Rough figures, taken from calculations and perturbed at random.

The approximate hybrid DFT (HSE06) prediction for the (0/+1) thermodynamic transition level below the conduction band edge of a nitrogen atom occupying an oxygen lattice site complexed with a vacant oxygen site (NO–VO) in hexagonal lanthana (P-3m1) (remark: a level of N_O–v_O may be missing) is about 1.4 eV.
We report the approximate hybrid DFT (HSE06) (0/+1) thermodynamic transition level below the conduction band edge for a beryllium atom occupying a gallium lattice site complexed with a silicon atom occupying a gallium lattice site (BeGa–SiGa) in beta-gallium(III) oxide as 2.90 eV.
Density functional theory with approximate hybrid DFT (HSE06) puts the (−3/−1) thermodynamic transition level below the conduction band edge for C on O's site next to interstitial Cu in alpha-Al2O3 (R-3c) (remark: the host may rearrange around C_O–Cu_i(-3); a level of C_O–Cu_i may be missing) at about 0.2 eV.
In approximate hybrid DFT (HSE06), the (+2/+3) thermodynamic transition level below the conduction band edge associated with a zirconium atom occupying an yttrium lattice site complexed with a vacant oxygen site (ZrY–VO) in cubic yttria (Ia-3) is 3.17 eV.
The approximate hybrid DFT (HSE06) (−1/0) thermodynamic transition level below the conduction band edge for B on Si's site next to Zn on Si's site in diamond cubic Si (Fd-3m) is about 1.2 eV.
For a system consisting of a substitutional aluminum dopant complexed with interstitial nickel (Al_Si–Ni_i) in silicon (Si) (remark: at or just beyond a band edge in HSE06), the approximate hybrid DFT (HSE06) (0/+1) thermodynamic transition level below the conduction band edge is about 0.16 eV.
With exchange and correlation described by approximate hybrid DFT (HSE06), the (−1/+1) thermodynamic transition level below the conduction band edge for Zr on In's site next to interstitial O in bixbyite In2O3 (Ia-3) is 0.39 eV.
For an indium atom occupying a tin lattice site complexed with an indium atom occupying a tin lattice site (InSn–InSn) in α-stannous oxide (P4/nmm), the approximate hybrid DFT (HSE06) (−2/−1) thermodynamic transition level below the conduction band edge is about 0.59 eV.
If approximate hybrid DFT (HSE06) is used for an oxygen-on-nitrogen antisite defect (ON) in sinoite (disilicon dinitride oxide), the resulting (−1/+1) thermodynamic transition level below the conduction band edge is 2.50 eV.
Approximate hybrid DFT (HSE06) predicts the (−1/0) thermodynamic transition level below the conduction band edge for a silicon atom occupying a hafnium lattice site complexed with an yttrium atom occupying a hafnium lattice site (SiHf–YHf) in ferroelectric orthorhombic hafnia to be 5.28 eV.
Entry for a substitutional indium dopant complexed with interstitial cobalt (In_Si–Co_i) in silicon (Si) (remark: at or just beyond a band edge in HSE06): approximate hybrid DFT (HSE06) (0/+1) thermodynamic transition level below the conduction band edge = 1.1 eV.
[approximate hybrid DFT (HSE06)] The (−1/0) thermodynamic transition level below the conduction band edge for a magnesium atom occupying a titanium lattice site complexed with a magnesium atom occupying a titanium lattice site (MgTi–MgTi) in anatase titania (I41/amd) (remark: the host may rearrange around Mg_Ti–Mg_Ti(0); the host may rearrange around Mg_Ti–Mg_Ti(-1)) is 2.27 eV.
